A fitted model's guesses (not simulated directly)

CuZrTiO5 (#19)
functional: ML-HSE
predicted energy gap: 3.7 eV

K3LaAs2 (P1)
functional: ML-r2SCAN+rVV10
conduction-band effective mass: 0.4 m₀